# Learned estimates of DFT results for known or invented materials

[ML-r2SCAN with HSE06 band edges] zinc telluride (110)/TaCr2 interface (remark: this method failed a lab check): n-SBH = 0.88 eV
[an ML model of a dielectric-dependent hybrid+SOC] junction between β-Al0.25In0.5Ga1.25O3 and β-AlGaO3, strained to β-Ga2O3 (−201) (remark: this method failed a lab check): conduction band offset Ec(β-AlGaO3) − Ec(β-Al0.25In0.5Ga1.25O3) = 0.88 eV
[an ML model of a dielectric-dependent hybrid+SOC] β-In0.5Ga1.5O3/β-Ga2O3 on β-Al0.75In0.5Ga0.75O3(−201) (remark: this method failed a lab check): valence band offset Ev(β-In0.5Ga1.5O3) − Ev(β-Ga2O3) = 0.20 eV
[ML-r²SCAN] tetragonal HfCu2Rb2Te4 (P42/mcm, tetragonal): estimated energy gap = 1.64 eV
[ML-r2SCAN+rVV10] platinum(110)/single-layer germanium monosulfide junction: unrelaxed separation energy per unit area = 3.66 J m-2
[ML-r²SCAN] hexagonal Pd3IrAg18Cu (P6mm, hexagonal): B0 = 119 GPa
[ML-r²SCAN] Nb (Im-3m), dilute Ca solute: enthalpy of solution from the pure element = 2.32 eV
[ML-r2SCAN+rVV10 with HSE06 band edges] tantalum(110) on aluminum phosphate (10−12): n-SBH = 2.82 eV
[ML-r2SCANh] hexagonal Hg4Zr3TbSr23O33 (P-6m2, hexagonal): formation energy per atom = -2.84 eV per atom
[ML-r2SCAN with HSE06 band edges] beryllium telluride (110)/NbAu2 interface (remark: this method failed a lab check): n-SBH = 1.82 eV
[ML-r2SCAN+rVV10] triclinic Ag8Te9H8Se9O3 (P-1, triclinic): estimated energy gap = 0.35 eV
[ML-r²SCAN] rhombohedral InLa3O6(01-12) surface (R-3, rhombohedral), from the bulk band edges: valence band maximum below the vacuum level = 4.78 eV
[ML-HSE06] monoclinic ScAuS2(101) surface (C2/c, monoclinic), from the bulk band edges: valence band maximum below the vacuum level = 5.98 eV
[ML-r²SCAN] tetragonal AuBe4Pt5 (P4/mmm, tetragonal): B0 = 219 GPa
[ML-r²SCAN] amorphous Al44Ir37Y19 oxide (remark: a learned potential made the glass): DC dielectric constant = 13.2
[ML-HSE06] FeAsO4 (Cmcm), (112) surface, from the bulk band edges: valence band maximum below the vacuum level = 9.05 eV
[ML-r2SCAN+rVV10] tetragonal MgSiAs2 (I-42d, tetragonal): average electron effective mass = 0.34 m0
[ML-r2SCAN+rVV10] film of Mo2GaC(0001) on iron diselenide (010) (remark: this method failed a lab check): W_sep = 2.98 J m-2
[ML-r²SCAN] Ca2IrPt3Ge4 (P-4m2): B0 = 130 GPa
[an ML model of the study of adsorption in HSE06 (starting from r2SCAN's structures)] Mg7Ti15Ir (R32), (01-12) surface: E_ads(S) from HSE06 = -3.70 eV
[ML-HSE06+SOC] junction between Al0.0625Ga0.9375As and In0.3125Al0.6875P, strained to InP (001) (remark: this method failed a lab check): conduction band offset Ec(In0.3125Al0.6875P) − Ec(Al0.0625Ga0.9375As) = 0.24 eV
[an ML model of a dielectric-dependent hybrid+SOC] junction between KTa0.25Sb0.75O3 and La0.5Bi0.5Al0.25Lu0.75O3, strained to NdGaO3 (001) (remark: this method failed a lab check): valence band offset Ev(KTa0.25Sb0.75O3) − Ev(La0.5Bi0.5Al0.25Lu0.75O3) = -2.05 eV
[ML-r²SCAN] Cd3Ru on a-Al2O3 (remark: a learned potential made the glass): unrelaxed interfacial separation energy per unit area = 0.56 J m-2
[ML-HSE06] Ba6SnNb4O18 (R-3m), Br on O's site (remark: further charges may be stable): trap level Et − Ev (+1/0) = 3.97 eV
[ML-r²SCAN] tetragonal Zr3Cu4Ni2Ge6Au (I4mm, tetragonal): estimated energy gap = 0.00 eV
[ML-r2SCAN+rVV10] monolayer SnSe on Au(110): unrelaxed separation energy per unit area = 1.10 J m-2
[an ML model of a dielectric-dependent hybrid+SOC] junction between β-In0.5Ga1.5O3 and β-Al0.25In0.25Ga1.5O3, strained to β-Al0.25In0.5Ga1.25O3 (010) (remark: this method failed a lab check): conduction band offset Ec(β-Al0.25In0.25Ga1.5O3) − Ec(β-In0.5Ga1.5O3) = 0.39 eV
[ML-r²SCAN] orthorhombic SnMgN2(100) surface (Pbcm, orthorhombic): valence band maximum below the vacuum level = 4.91 eV
[ML-r²SCAN] monoclinic C4H3BrN2O (P21/c, monoclinic): ε(0) = 4.53
[ML-r²SCAN] rhombohedral AgInS2O8 (R-3, rhombohedral): hole effective mass mp* = 6.2 m0
[ML-r2SCAN+rVV10] amorphous Se80S14Ga6 (remark: a learned potential made the glass): energy of formation from the elements = 0.01 eV per atom
[ML-r2SCAN+rVV10] amorphous Al64H22C14 (2.187 g/cc) (remark: a learned potential made the glass): energy of formation from the elements = 0.08 eV per atom